# Machine-learning estimates for real and hypothetical materials (not simulated directly)

* Ba9La6Mg3Sb14 (0 1 0) surface (space group P1), from the bulk band edges: ML-r2SCAN+rVV10 ionization energy 3.53 eV